Estimates for ideal, clean interfaces

P-3m1 Zr5Te6(11-20) on Pm-3m K3AuO(110) by surrogate r2SCAN+rVV10 (remark: this method failed a lab check: work of separation) → interface separation energy 0.9 J m⁻²
Im-3m Nb(110) on Pm-3m NdHg(110) by surrogate r2SCAN+rVV10 → interface separation energy 2.6 J m⁻²
titanium trialuminide (101) deposited on LaPb₃ (110) by surrogate r2SCAN+rVV10 → interface separation energy 1.9 J m⁻²
NbIr₃ (110) deposited on AlInP₂ (001) [zincblende (100)] by surrogate r2SCAN+rVV10 (remark: this method failed a lab check: work of separation) → interface separation energy 2.9 J m⁻²
cobalt monoboride (210) deposited on ditantalum silicide (211) by surrogate r2SCAN+rVV10 → interface separation energy 4.3 J m⁻²
niobium-tin (100) deposited on tetragonal hafnium oxide (001) by surrogate r2SCAN+rVV10 (remark: this method failed a lab check: work of separation) → interface separation energy 2.1 J m⁻²
scandium (0001)/hafnium carbide (110) by surrogate r2SCAN+rVV10 (remark: this method has passed no lab check, and failed one on pairs that react) → work of interfacial separation per unit area 4.6 J m⁻²
manganese arsenide (101̄0) deposited on zirconium (101̄1) by surrogate r2SCAN+rVV10 → interface separation energy 3.2 J m⁻²
Cmcm Gd3NbO7(010) on I4/mmm Ba4As2O(001) by surrogate r2SCAN+rVV10 → interface separation energy 0.8 J m⁻²
aluminum phosphide (110) deposited on tellurium trioxide (011̄2) by surrogate r2SCAN+rVV10 → interface separation energy 3.2 J m⁻²
niobium arsenide (001) deposited on Ti₆Ge₅ (110) by surrogate r2SCAN+rVV10 → interface separation energy 3.7 J m⁻²
SrTl (100) deposited on niobium arsenide (001) by surrogate r2SCAN+rVV10 → interface separation energy 2.7 J m⁻²
indium monotelluride (111) deposited on chromium monoboride (021) by surrogate r2SCAN+rVV10 → interface separation energy 2.5 J m⁻²
MgPd (110) deposited on SrGa₄O₇ (001) by surrogate r2SCAN+rVV10 (remark: this method failed a lab check: work of separation) → interface separation energy 1.7 J m⁻²
gallium arsenide (100) deposited on silica (001) (P4₁2₁2) by surrogate r2SCAN+rVV10 → interface separation energy 1.4 J m⁻²
SrZn₂As₂ (0001) deposited on actinium oxide (0001) by surrogate r2SCAN+rVV10 → interface separation energy 1.4 J m⁻²
R-3c Fe2O3(0001) on Fm-3m GeTe(111) by surrogate r2SCAN+rVV10 → interface separation energy 1.2 J m⁻²
SmSI (0001) deposited on beryllium oxide (101̄0) by surrogate r2SCAN+rVV10 → interface separation energy 0.2 J m⁻²
copper dialuminide (101) deposited on tantalum dioxide (101) by surrogate r2SCAN+rVV10 → interface separation energy 1.7 J m⁻²
cubic zinc sulfide (110) deposited on KLaO₂ (101̄4) by surrogate r2SCAN+rVV10 → interface separation energy 0.6 J m⁻²
Co₂FeAl (111) deposited on lead iodide (0001) by surrogate r2SCAN+rVV10 (remark: this method failed a lab check: work of separation) → interface separation energy 1.1 J m⁻²
magnesium stannide (111) deposited on barium nickelate (101̄0) by surrogate r2SCAN+rVV10 → interface separation energy 1.5 J m⁻²
pentatantalum trisilicide (110) deposited on trigonal silica (011̄1) by surrogate r2SCAN+rVV10 (remark: this method failed a lab check: work of separation) → interface separation energy 2.6 J m⁻²
AgMg(110) on ScN(001) (rock salt structure) by surrogate r2SCAN+rVV10 (remark: this method failed its lab check) → work of interfacial separation per unit area 1 J m⁻²